Surrogate-model predictions

formula	symmetry	case	functional	migration barrier [eV]
zinc monoxide	-	interstitial Br (Br$_{i}$) diffusion, triply positive	surrogate HSE06	1.11
AlN	P63mc	C migration by the interstitial mechanism, wurtzite, charge 0	surrogate HSE06	1.72
boron monoarsenide	F$\bar{4}$3m	interstitial Cr (Cr$_{i}$) diffusion, zinc-blende, singly positive	ML-r2SCAN	1.89
Al2O3	C2/m	Ba migration by the interstitial mechanism, θ-phase, charge +2	ML-predicted r2SCAN	1.29
carborundum	P6$_3$mc	diffusion of C-site Nb via C vacancies, 4H, singly negative	ML-estimated r2SCAN	4.69
elemental silicon	-	interstitial In (In$_{i}$) diffusion, triply positive	ML-HSE06	1.32
metallic silver	-	diffusion of Ag-site S via Ag vacancies	estimated r2SCAN	0.46
Sc2O3	Ia-3	As migration by the vacancy mechanism, bixbyite, on Sc's site, paired with a vacancy of Sc, charge -1	estimated HSE06	2.68
nickel disilicide	Fm$\bar{3}$m	diffusion of Ni-site Se via Ni vacancies, fluorite-type	ML-predicted r2SCAN	3.21
yttrium oxide fluoride	R$\bar{3}$m	interstitial Na (Na$_{i}$) diffusion, rhombohedral, singly positive	ML-predicted HSE06	1.86
carbon	Fd$\bar{3}$m	interstitial Zr (Zr$_{i}$) diffusion, diamond-cubic, doubly positive	estimated HSE06	2.9
disilicon dinitride oxide	Cmc2$_1$	interstitial F (F$_{i}$) diffusion, orthorhombic, singly positive	ML-predicted r2SCAN	1.27
strontium titanium trioxide	I4/mcm	interstitial Cl (Cl$_{i}$) diffusion, tetragonal, triply positive	ML-HSE06	1.65
beryllium monoxide	P6$_3$mc	interstitial Zr (Zr$_{i}$) diffusion, wurtzite, net charge +4	ML-HSE06	2.78
ZrO2	P21/c	Pd migration by the interstitial mechanism, monoclinic, charge +4	ML-estimated r2SCAN	3.39
aluminium arsenide	-	interstitial vanadium diffusion, doubly positive	estimated r2SCAN	1.64
zinc monosulfide	F$\bar{4}$3m	interstitial Si (Si$_{i}$) diffusion, zinc-blende, net charge 0	ML-predicted r2SCAN	0.77
yttrium(III) fluoride	Pnma	interstitial Zr (Zr$_{i}$) diffusion, orthorhombic, net charge +4	ML-predicted r2SCAN	2.41
CdTe	F-43m	Cr migration by the interstitial mechanism, zinc-blende, charge +1	ML-estimated r2SCAN	0.47
hafnium(IV) oxide	P2$_1$/c	diffusion of O-site Br via O vacancies, monoclinic, singly positive	surrogate HSE06	3.16
tungsten(IV) sulfide	P6$_3$/mmc	interstitial Pd (Pd$_{i}$) diffusion, bulk 2H, doubly positive	ML-estimated r2SCAN	1.1
indium monophosphide	-	diffusion of In-site Sr via In vacancies, net charge -4	ML-predicted r2SCAN	2.03
ordered Si$_{0.5}$Ge$_{0.5}$	F$\bar{4}$3m	interstitial vanadium diffusion, ordered zinc-blende, doubly positive	estimated HSE06	1.49
GaAs	F-43m	Fe migration by the interstitial mechanism, zinc-blende, charge +3	ML-estimated r2SCAN	0.86